Estimates from a network trained on simulations for real and hypothetical materials:

PtCuAu (space group C2/m); ML-r²SCAN; bulk modulus 191 GPa
monoclinic As₃Rh₂ (space group No. 3); ML-r2SCAN+rVV10; plasma frequency 2.62 eV
CoAl (110)–GeO₂ (110) (rutile structure) interface; ML-r2SCAN+rVV10 (remark: this method failed a lab check); work of separation 1.58 J/m²
tetragonal Rb₄PAuBr₁₀ (space group No. 107); ML-r2SCAN+rVV10; hole mass 1.46 m_e
crystalline Zr3RuN4 on amorphous Al2O3; ML-r²SCAN (remark: a learned potential made the glass; this method failed a lab check); effective work function 3.32 eV
orthorhombic Mg-Sn compound MgSn (space group No. 62); ML-r²SCAN (remark: without LO-TO splitting); highest zone-center phonon 227 cm⁻¹
Fr2AgSbCl6 (space group Fm-3m); ML-r2SCAN+rVV10; formation energy -1.57 eV per atom
Ca in Ni at 650 K; ML-r²SCAN; free energy of segregation to grain boundaries -1.61 eV
MgEr–BP (110) interface; ML-r2SCAN with HSE06 band edges (remark: this method failed a lab check; 4f levels left out); electron barrier 1.37 eV
monoclinic cobalt germanide (Co₇Ge₄) (space group No. 8), (0 0 1) surface; ML-r²SCAN; adsorption energy of OOH by r2SCAN 3.16 eV
TiRh3In2 (space group Cmme); ML-r²SCAN; shear modulus 66 GPa
PrV31C31H (space group C2/m); ML-r²SCAN; shear modulus 194 GPa
monoclinic Hf-Ir-Pd compound Hf₄IrPd₃ (space group No. 6); ML-r²SCAN; shear modulus 42.4 GPa
trigonal titanium niobium fluoride (Ti₂NbF₆) (space group No. 162); ML-HSE06; estimated band gap 1.47 eV
MnV3Zn2Rh18 (space group Pmm2); ML-r²SCAN; estimated band gap 0.00 eV
monolayer SnS supported on Al (110); ML-r2SCAN+rVV10; unrelaxed work of separation 0.94 J/m²
amorphous SiO₂/HfO₂ stack with an oxide layer whose cations are 75% titanium and 25% germanium; ML-r²SCAN (remark: a learned potential made the glass; this method failed a lab check; the HfO2 is largely crystalline); threshold shift -0.081 V
monoclinic Sc₇Mn₉Si₃Ni₅B₂ (space group No. 8); ML-r2SCAN, from the Fermi surface; mean plasma frequency 1.24 eV
tetragonal Na₃TaO₄ (sodium orthotantalate) (space group No. 119); ML-r2SCAN+rVV10; electron effective mass 0.57 electron masses
MoAuPt2 (space group Pmm2); ML-r²SCAN; formation energy -0.20 eV per atom
monoclinic MnPbSiO₅ (space group No. 9); ML-r2SCAN+U; shear modulus 39.2 GPa
NbNi₃–CdSe (0001) interface; ML-r2SCAN with HSE06 band edges (remark: this method failed a lab check); electron barrier -0.34 eV
Na (110)–Si-terminated Mo₃Si (110) (A15 type) interface; ML-r2SCAN+rVV10 (remark: this method failed a lab check); work of separation 1.31 J/m²
triclinic C₉H₁₁FZr₂O₃ (space group No. 2); ML-r2SCAN+rVV10; electron effective mass 8.7 electron masses
monoclinic YScTe₂Se₂ (space group No. 4), fluorine-on-selenium substitution; ML-r2SCAN with HSE06 band edges (remark: further charges may be stable); transition level above valence band (+1/0) 0.77 eV
amorphous SiO₂/HfO₂ stack with an oxide layer whose cations are 75% tin and 25% thorium; ML-r²SCAN (remark: a learned potential made the glass; this method failed a lab check; the HfO2 is largely crystalline); threshold shift -0.100 V
tetragonal V₅Si₃ (100)/cubic HfO₂ (111) junction; ML-r2SCAN+rVV10 (remark: this method failed a lab check); work of separation 2.01 J/m²
orthorhombic Ta₂AlZn₂GaNiGe₂ (space group No. 38); ML-r²SCAN (remark: without LO-TO splitting); highest zone-center phonon 320 cm⁻¹
Ra3Pb2Te6 (space group R-3c), (0001) surface; ML-r²SCAN; ionization energy 4.42 eV
Cs2SnTeS4 (space group I4/mcm), (110) surface; ML-r2SCAN+rVV10; surface energy 0.26 J/m²
Ag₃Zr gate electrode on a-HfO₂; ML-r²SCAN (remark: a learned potential made the glass); unrelaxed work of separation 1.45 J/m²
48.1Ta₂O₅-45.9SiO₂-5.9MgO glass (mol%); an ML model of a learned potential; density 5.27 g/cm³